At the ML-r2SCAN with hybrid band edges level, 4H-SiC with a BeO0.61N0.26 overlayer (remark: a learned potential made the glass; this method failed a lab check) shows a conduction band offset ΔEc (positive if lower in 4H-SiC) of 1.76 eV. At the ML-r2SCAN with hybrid band edges level, WS2 monolayer with a Si0.6Sr0.4O0.97N0.42 overlayer (remark: a learned potential made the glass; this method failed a lab check) shows a conduction band offset ΔEc (positive if lower in WS2) of 2.77 eV. According to ML-r2SCAN with hybrid band edges, amorphous Zr0.8Be0.2O1.8 on GaN (remark: a learned potential made the glass; this method failed a lab check) has a conduction band offset ΔEc (positive if lower in GaN) of 1.46 eV. At the ML-r2SCAN with hybrid band edges level, GaN with a Ga0.8Ge0.2O1.6 overlayer (remark: a learned potential made the glass; this method failed a lab check) shows a conduction band offset ΔEc (positive if lower in GaN) of 0.52 eV. According to ML-r2SCAN with hybrid band edges, amorphous Zr0.6Ti0.4O1.22N0.52 on GaN (remark: a learned potential made the glass; this method failed a lab check) has a conduction band offset ΔEc (positive if lower in GaN) of 0.32 eV. According to ML-r2SCAN with hybrid band edges, WS2 monolayer with a Si0.6B0.4O1.8 overlayer (remark: a learned potential made the glass; this method failed a lab check) has a conduction band offset ΔEc (positive if lower in WS2) of 3.15 eV. At the ML-r2SCAN with hybrid band edges level, amorphous B0.6Ti0.4O1.7 on InP (remark: a learned potential made the glass; this method failed a lab check) shows a conduction band offset ΔEc (positive if lower in InP) of 2.04 eV. According to ML-r2SCAN with hybrid band edges, 4H-SiC with a Ti0.8Be0.2O1.54N0.17 overlayer (remark: a learned potential made the glass; this method failed a lab check) has a conduction band offset ΔEc (positive if lower in 4H-SiC) of -0.57 eV. According to ML-r2SCAN with hybrid band edges, amorphous Hf0.5Sn0.5O1.22N0.52 on Si (remark: a learned potential made the glass; this method failed a lab check) has a conduction band offset ΔEc (positive if lower in Si) of -0.07 eV. According to ML-r2SCAN with hybrid band edges, Si3Ge with a Ga2Zr2O7 overlayer (remark: a learned potential made the glass; this method failed a lab check) has a conduction band offset ΔEc (positive if lower in Si3Ge) of 1.01 eV. At the ML-r2SCAN with hybrid band edges level, MoS2 monolayer with a Zr0.6Be0.4O1.6 overlayer (remark: a learned potential made the glass; this method failed a lab check) shows a conduction band offset ΔEc (positive if lower in MoS2) of 2.30 eV. At the ML-r2SCAN with hybrid band edges level, amorphous AlPrO3 on GaN (remark: a learned potential made the glass; this method failed a lab check; 4f levels left out) shows a conduction band offset ΔEc (positive if lower in GaN) of 1.96 eV. At the ML-r2SCAN with hybrid band edges level, MoSe2 monolayer with a Zr0.8Tm0.2O1.9 overlayer (remark: a learned potential made the glass; this method failed a lab check; 4f levels left out) shows a conduction band offset ΔEc (positive if lower in MoSe2) of 1.76 eV. According to ML-r2SCAN with hybrid band edges, amorphous Dy2Si2O7 on monolayer WSe2 (remark: a learned potential made the glass; this method failed a lab check; 4f levels left out) has a conduction band offset ΔEc (positive if lower in WSe2) of 2.15 eV. At the ML-r2SCAN with hybrid band edges level, Ge with a GeSe2 overlayer (remark: a learned potential made the glass; this method failed a lab check) shows a conduction band offset ΔEc (positive if lower in Ge) of 1.34 eV. According to ML-r2SCAN with hybrid band edges, 4H-SiC with a Sc2Mg2O5 overlayer (remark: a learned potential made the glass; this method failed a lab check) has a conduction band offset ΔEc (positive if lower in 4H-SiC) of 0.47 eV.